All results below come from a machine-learned surrogate that estimates what the named method would give; none is a calculation or measurement. Some random noise has been added.

With exchange and correlation described by ML-estimated r2SCAN, the relaxed separation work (lower of the values for leaving the impurity on the film or on the substrate) for Ag(111)/α-MoB-type MoB(112) with 5.2 F atoms per square nanometre between film and substrate (remark: not checked against measurements) is 0.9 J/m².
Using ML-estimated r2SCAN+rVV10, we find that the interfacial work of separation (both surfaces relaxed, impurity retained by the one that binds it more strongly) for a film of Ni(001) on YF3(111) (β-YF3 structure) with 8.4 atoms/nm² of H at the interface (remark: this method failed a lab check: a work of adhesion's change between two substrates) is about 0.85 J/m2.
At the ML-estimated r2SCAN+rVV10 level, the work of separation (relaxed separated slabs minus the joined interface, per unit area, with the impurity on its preferred side) for an overlayer of W(110) on Ti-ended Ti5Si3(0001) (Mn5Si3 structure) with C at a dose of 6.3e14 cm^-2 at the buried interface (remark: this method has passed no lab check, and failed one on pairs that react) is 4.1 J/m2.
In the case of the Ta(110)/TiO2-ended cubic perovskite-type SrTiO3(001) stack with 5.9e14 B atoms per square centimetre between the layers (remark: not checked against measurements), the relaxed work of separation (cost per unit area of detaching the film, with the impurity on the more favourable face) from ML-estimated r2SCAN is 2.28 J/m².
Next is the TiN(001)-on-LaAlO3(11-20) (rhombohedral perovskite structure) interface carrying O at 8.7 atoms per nm² (remark: not checked against measurements), where ML-estimated r2SCAN puts the relaxed work of separation (cost per unit area of detaching the film, with the impurity on the more favourable face) at 1.3 J/m².
For the work of separation (relaxed separated slabs minus the joined interface, per unit area, with the impurity on its preferred side) for an overlayer of Pd(111) on MoO2(100) (tugarinovite structure) with 9.7 atoms/nm² of H at the buried interface (remark: this method has passed no lab check, and failed one on pairs that react), the ML-estimated r2SCAN+rVV10 value is 1.1 J/m2.
Evaluating the relaxed work of adhesion for the interface between Al(111) and MgF2(110) (rutile structure) containing 12.6 H atoms per square nanometre (remark: this method failed a lab check: a work of adhesion's change between two substrates) with ML-estimated r2SCAN+rVV10 gives 0.2 J/m2.
Entry for the Bi(0001)-on-Ti-ended aluminium diboride-type TiB2(0001) interface carrying 1.71 ML of S (remark: not checked against measurements): ML-estimated r2SCAN separation energy per unit area (after relaxation, impurity kept on the side that minimizes the energy) = 0.2 J/m².
For Sn(100) deposited over 7.1 Cl atoms per square nanometre on Ta-ended TaB2(0001) (aluminium diboride structure) (remark: not checked against measurements), the relaxed separation work (lower of the values for leaving the impurity on the film or on the substrate) expected from ML-estimated r2SCAN is 0.0 J/m2.
The ML-estimated r2SCAN+rVV10 value of the relaxed separation work for Nb(110) bonded to B-ended Ta2B(001) (CuAl2 structure) with an amount of Ti equivalent to 0.89 ML in between (remark: this method has passed no lab check, and failed one on pairs that react) is about 4.4 J/m2.
